Sr2Sc2O5 in Pbam, (2 0 1) surface plane, from the bulk band edges by ML-r²SCAN → ionisation energy 4.58 eV